Machine-learning estimates, not calculations

At the ML-r2SCAN+rVV10 level, Imm2 Cu2SnTe3(010) on Pnma Nb2C(011) shows an interfacial work of separation of 1.88 J m-2.
At the ML-r2SCAN+rVV10 level, MgB₂(10-10) on an ErMg(111) substrate shows an interfacial work of separation of 3.76 J m-2.
At the ML-r2SCAN+rVV10 level, WTe₂(001) on an Y₂SiO₅(10-1) substrate (remark: this method failed a lab check: work of separation) shows an interfacial work of separation of 0.3 J m-2.
At the ML-r2SCAN+rVV10 level, Ca(110) on a trigonal SiO₂(01-11) substrate (remark: this method failed a lab check: work of separation) shows an interfacial work of separation of 2.36 J m-2.
According to ML-r2SCAN+rVV10, YSi(010) on an YF₃(010) substrate (remark: this method failed a lab check: work of separation) has an interfacial work of separation of 0.73 J m-2.
According to ML-r2SCAN+rVV10, YB₁₂(111) on a NdHg(111) substrate has an interfacial work of separation of 3.64 J m-2.
At the ML-r2SCAN+rVV10 level, Pd₇Se₂(001) on a NiSb(10-11) substrate shows an interfacial work of separation of 2.52 J m-2.
At the ML-r2SCAN+rVV10 level, WSi₂(001) on a SrCO₃(101) substrate (remark: this method failed a lab check: work of separation) shows an interfacial work of separation of 0.64 J m-2.
According to ML-r2SCAN+rVV10, Ag₂ZnSnS₄(001) on a SrMoO₄(001) substrate has an interfacial work of separation of 0.56 J m-2.
According to ML-r2SCAN+rVV10, AlNbO₄(001) on an OsP₂(101) substrate has an interfacial work of separation of 0.68 J m-2.
According to ML-r2SCAN+rVV10, LaH₂(111) on a BeS(111)A substrate (remark: this method failed a lab check: work of separation) has an interfacial work of separation of 1.33 J m-2.
At the ML-r2SCAN+rVV10 level, the Tl(0001)–Ta-terminated Ta₂B(001) interface (remark: this method has passed no lab check, and failed one on pairs that react) shows an interfacial work of separation of 2.09 J m-2.